Surrogate-model predictions

HfO2 (P21/c), interstitial Fe in the +2 charge state, monoclinic | ML-estimated HSE06 | migration barrier 3.38 eV
ZrN (Fm-3m), Ag_N bound to a nearest-neighbour N vacancy, rock-salt | ML-r2SCAN | hopping barrier for long-range diffusion 4.29 eV
θ-Al2O3, P_O-V_Al pair | ML-estimated HSE06 (remark: shallow levels aren't counted) | +3/+2 level, VBM-referenced 1.44 eV
diamond-cubic Ge (Fd-3m), Te on the Ge site paired with substitutional Te on the Ge sublattice | ML-predicted HSE06 | binding energy with the Fermi level at the conduction band's bottom -0.13 eV
orthorhombic Si2N2O, Ca on Si's site next to Ti on Si's site | estimated HSE06 | binding energy of the complex formed via Ca_Si(0) + Ti_Si(0) → Ca_Si–Ti_Si(0) 0.77 eV
ZrO2 (P42/nmc), interstitial K, q = +1, tetragonal | ML-estimated r2SCAN | migration barrier 1.85 eV
4H-SiC, H_i interstitial beside magnesium in place of one carbon atom | ML-predicted HSE06 | binding energy of the pair in charge state +2 1.21 eV
wurtzite GaN (P63mc), carbon interstitial beside substitutional sulfur on the nitrogen sublattice | ML-predicted HSE06 (remark: shallow levels aren't counted) | location of ε(+1/0) above the valence band edge 2.24 eV